Approximate values from a learned model for materials that may not exist (not calculations):

ML-RPBE run on Pt2AuSi2Se2 in P-3m1, (0001) surface plane finished: RPBE-calculated oxygen adsorption energy ΔE_O* = 2.40 eV
ML-DFT (r2SCAN) run on nickel copper arsenide NiCuAs in P4/nmm finished: predicted energy gap = 0.00 eV